Surrogate-model predictions

Crystal; Method; Interfacial work of separation [J/m^2]
yttrium nitride (100) deposited on barium hexafluorotitanate (11-20); estimated r²SCAN+rVV10; 0.75